Estimates, from a fitted model

# ML-estimated band gap [eV]; ML-estimated volume per atom [Å³ per atom]; ML-estimated formation enthalpy [eV/atom]
Ge0.9Ru0.1C (No. 216) is 2.04 12.64 0.24
Cs2AlAgBr6 is 4.02 35.0 -1.58
La2P2IO9 is 5.23 14.91 -2.99
Ni2Se3Te2Zn3 is 0.74 21.6 -0.50
LiH6C3N4F is 5.63 9.70 -0.34
SbMgBi is 0.36 29.5 -0.24
CsZr0.17W1.83O6 is 3.35 15.86 -2.36
EuGa0.8In1.2Te4 (No. 74) is 1.15 33.6 -0.86